Estimates, from a fitted model

For each compound: ML-estimated fundamental band gap [eV]; ML-estimated volume per atom [Å³]
Zn0.99Ca0.01TaNO2 = 2.8 11.16
Ca2GaSbO6 = 4.4 11.41
AgIn0.75Al0.25As2Se6 = 1.5 25.1
Tl2Hg2.9Zn0.1Te4 = 0.9 31.3
Ga0.19In0.81P = 1.6 24.3
Dy3Al0.5SiO0.28S6.72 = 2.7 20.4
cubic Ca(YTe2)2 [#227] = 1.7 34.3
SbSnClO2 = 2.6 19.16
Ga0.8Al0.2S = 2.7 21.5
C11V0.05H6.95 = 2.2 9.94
Nb2CoNa4O8 = 2.6 11.75
Lu0.3Dy0.7VO4 = 3.6 13.30
CaGe2HClO5 = 5.1 13.63
Si2B = 1.0 13.11
Cd0.66Zn0.34Te = 1.8 31.5
GaGe = 0.72 21.0
Ni2MoTe0.05Se0.95O7 = 2.7 12.22
K2SrGeS4 = 3.8 26.2
Bi1.2Sb0.8YO4Cl = 2.2 16.30
Rb4Sn(AsSe3)4 = 1.5 30.7
SrEu2Se2 = 1.3 32.3
Ca3Ti2(SnO4)3 = 3.3 12.43
C11H7AuINi = 1.9 13.14
orthorhombic PGeSe [#52] = 1.9 24.3